Surrogate-model predictions

Within ML-predicted r2SCAN+rVV10, Ta(110) on PtSi(210) (MnP structure) (remark: this method has passed no lab check, and failed one on pairs that react) is found to have a work of separation (WoS) of 3.8 J/m².